Formula & Space group & Method & Interband ε2 at 1.25 eV \\
\hline
Pd₃ScLi₄ & #99 & ML-DFT-r2SCAN & 24 \\
Ca3PtIn & Cmcm & ML-DFT-r2SCAN & 23 \\
Zn₅AuCa₆ & #65 & ML-DFT-r2SCAN & 5.2 \\
Sc3Ni8Zn & R3m & ML-DFT-r2SCAN & 42 \\
Ni₅MgCa₂ & #139 & ML-DFT-r2SCAN & 30 \\
Sn₆SiTe₃S₂ & #12 & ML-r2SCAN+rVV10 & 37 \\
AuLa₂Sr & #99 & ML-DFT-r2SCAN & 33 \\
In₂Mg₃ & #71 & ML-DFT-r2SCAN & 35 \\
Zn₂Ti₃Ge & #164 & ML-DFT-r2SCAN & 26 \\
PdLu₂Si₃ & #51 & ML-DFT-r2SCAN & 22 \\
PtNiSc & #12 & ML-DFT-r2SCAN & 30 \\
Y2MgPt4Al3 & P-4m2 & ML-DFT-r2SCAN & 27 \\
Au₂Zn₁₁Mn₃Mg₆Sr₂ & #11 & ML-DFT-r2SCAN & 40 \\
Zr2AuGa3 & Cm & ML-DFT-r2SCAN & 26 \\
Zn₉Co₂Ba & #191 & ML-DFT-r2SCAN & 31 \\
In₃PdSc₈ & #186 & ML-DFT-r2SCAN & 32 \\
NbLa₄N₅ & #79 & ML-DFT-r2SCAN & 4.1 \\
Au₄Sc₂YSi₄ & #71 & ML-DFT-r2SCAN & 20 \\
Al₄Au₄Sr₃ & #71 & ML-DFT-r2SCAN & 25 \\
InCoSc₆Te & #174 & ML-r2SCAN+rVV10 & 25 \\
SnSr₂C₃ & #55 & ML-DFT-r2SCAN & 8 \\
TmPdZn & P-62m & ML-DFT-r2SCAN & 27 \\
Cu₂Co₃FeSc₅Si & #8 & ML-DFT-r2SCAN & 30 \\
Al2Ga2Sn & P63/mmc & ML-DFT-r2SCAN & 71 \\